Surrogate-model predictions

Within ML-predicted HSE06, one Ni atom in an interstitial position as a nearest neighbour of a single Al atom replacing Si in 4H-SiC (space group P63mc) (remark: shallow levels aren't counted) is found to have a transition level below conduction band (0/-1) of 1.44 eV.
Within ML-HSE06, a complex of a Mo atom occupying a Ga site and Zn replacing a Ga atom in β-Ga2O3 (space group C2/m) is found to have a binding energy (positive if they attract) (between neutral defects) of 2.68 eV.
A vanadium interstitial defect paired with germanium at the silicon position in alpha-quartz silicon dioxide (space group P3₂21) was studied in estimated hybrid DFT (HSE06), where its binding energy E_b (Ge(Si)× + vanadiumᵢ• ⇌ (Ge(Si)–vanadiumᵢ)•, positive means attraction) equals 0.43 eV.
Within ML-predicted HSE06, interstitially diffusing Au carrying total charge +1 in Hf0.5Zr0.5O2 in hafnia's polar orthorhombic form, with Hf and Zr in alternate (001) planes is found to have an energy barrier for diffusion (excluding formation) of 1.28 eV.
Sn in interstitial configuration in the +4 charge state in Y3Al5O12 (space group Ia-3d) (garnet) was studied in ML-estimated r2SCAN, where its migration barrier equals 1.65 eV.
Within estimated HSE06, a single F interstitial adjacent to the V_O defect in wurtzite ZnO (space group P63mc) is found to have a complex binding energy, v_O(+2) + F_i(-1) → v_O–F_i(+1) of 1.97 eV.
Within surrogate HSE06, Nb on C's site next to interstitial C in diamond (C) is found to have a pair binding energy at total charge +2 of 1.52 eV.
Within estimated HSE06, a nearest-neighbor pair of an extra, interstitial Ni atom and C on the O site in rutile GeO2 (space group P42/mnm) is found to have a binding energy in the neutral charge state of 2.7 eV.
The Au interstitial with charge 0 in bulk hexagonal BN was studied in surrogate HSE06, where its kinetic barrier to long-range diffusion equals 0.23 eV.
Within ML-HSE06, the Cd-on-Mg substitution paired with Li on the Mg sublattice at nearest-neighbour distance in periclase (MgO) (remark: shallow levels aren't counted) is found to have a (0/-1) level measured from the valence band maximum of 1.44 eV.
Interstitial Bi atoms with charge +1 in GaSb (space group F-43m) (zinc-blende) was studied in estimated r2SCAN, where its energy barrier for diffusion (excluding formation) equals 1.1 eV.
Within ML-HSE06, the Ga_Cu-Hf_Cu pair in cuprite (Cu2O) is found to have a binding energy (Fermi level at mid-gap) of 0.01 eV.
As on Al's site next to P on La's site in rhombohedral LaAlO3 was studied in ML-predicted HSE06, where its binding energy of the -2 complex equals 1.15 eV.
Within estimated HSE06, Cu on Zn's site next to Sb on Zn's site in ZnTe (space group F-43m) is found to have a binding energy (positive if they attract) (Cu_Zn(-1) + Sb_Zn(0) → Cu_Zn–Sb_Zn(-1)) of 0.13 eV.
The Hf_Ga-W_Ga complex in wurtzite GaN was studied in ML-HSE06 (remark: shallow levels aren't counted), where its transition level for +2/+1 relative to the VBM equals 2.42 eV.
Within ML-predicted HSE06, substitutional B on the Hf site and one Cu atom in an interstitial position side by side in m-HfO2 is found to have a binding energy of the +1 complex of 2.1 eV.
Within ML-HSE06, a nearest-neighbor pair of yttrium in place of one indium atom and a B_In substitution in bixbyite In2O3 is found to have a binding energy with the Fermi level at the host's own trapped hole's level of 0.36 eV.
One Na atom in place of a host Al atom with the As_N substitutional defect as its nearest neighbour in wurtzite AlN was studied in ML-estimated HSE06, where its binding energy with pair and constituents neutral equals 2.47 eV.
Interstitially diffusing Ta carrying total charge +2 in ZrO2 (space group P42/nmc) (tetragonal) was studied in estimated r2SCAN, where its energy barrier for diffusion (excluding formation) equals 2.1 eV.
Within ML-HSE06, the nearest-neighbour pair of one Si atom in place of a host In atom and one Zr atom in place of a host In atom in InGaZnO4 (space group P2/m) (an ordered alloy) is found to have a binding energy (positive if they attract) (Si_In(+1) + Zr_In(+1) → Si_In–Zr_In(+2)) of -0.06 eV.
Within ML-HSE06, the Be_Si-Ta_Hf pair in HfSiO4 (space group I41/amd) is found to have a binding energy (positive if they attract) (Be_Si(-2) + Ta_Hf(-3) → Be_Si–Ta_Hf(-5)) of -1.7 eV.
F on S's site next to interstitial Be in 2H-MoS2 (space group P63/mmc) was studied in ML-HSE06, where its binding energy (attraction positive) for F_S(0) + Be_i(+1) → F_S–Be_i(+1) equals 1.29 eV.
Within surrogate HSE06, a nearest-neighbor pair of interstitial iron and aluminum at a germanium site in diamond-cubic Ge (space group Fd-3m) is found to have a binding energy (positive if they attract) (Al_Ge(-1) + Fe_i(+1) + h⁺ → Al_Ge–Fe_i(+1)) of 0.59 eV.
Within ML-HSE06, interstitial C next to interstitial Na in diamond cubic Si (space group Fd-3m) is found to have a neutral complex dissociation energy of 1.2 eV.
The -1 state of vacancy-assisted Ga on F sites (with V_F) in YF3 (space group Pnma) (orthorhombic) was studied in estimated HSE06, where its long-range migration barrier equals 1.71 eV.
Within ML-r2SCAN, Pt_int [+2] in zinc-blende CdTe is found to have a rate-limiting migration barrier of 0.83 eV.
Within ML-estimated HSE06, Re on the Ce sublattice immediately neighbouring Se substituting for O in cubic CeO2 (remark: shallow levels aren't counted) is found to have a +1/0 charge-state transition energy above the VBM of 2.95 eV.
Within estimated HSE06, Cl substituting for As paired with an extra, interstitial H atom in cubic BAs (space group F-43m) (remark: shallow levels aren't counted) is found to have a ε(+1/0) − E_V of 1.24 eV.
Within ML-HSE06, the In monovacancy next to the Na interstitial in zinc-blende InP (space group F-43m) is found to have a binding energy (positive if they attract) (v_In(-1) + Na_i(+1) → v_In–Na_i(0)) of 0.72 eV.
One N atom in an interstitial position with one Ca atom in place of a host Ga atom as its nearest neighbour in zinc-blende GaAs was studied in ML-estimated HSE06, where its binding energy (positive if they attract) (Fermi level at the conduction band's bottom) equals -0.09 eV.
Within ML-HSE06, the Cu_Si-V_Si pair in Si2N2O (space group Cmc21) is found to have a binding energy of the complex formed via Cu_Si(-2) + v_Si(0) → Cu_Si–v_Si(-2) of 1.36 eV.
Diffusing Ni interstitials in the +2 charge state in InGaAs2 (space group P-4m2) (ordered zinc-blende) was studied in ML-r2SCAN, where its hopping barrier for long-range diffusion equals 0.56 eV.